Formula & Functional & Remark & CBO (Sr₀.₅Pb₀.₅SnO₃ − PbGeO₃) [eV] \\
\hline
PbGeO₃/Sr₀.₅Pb₀.₅SnO₃ on NdGaO₃(001) & an ML model of a dielectric-dependent hybrid with spin–orbit coupling & this method failed a lab check & 2.29 \\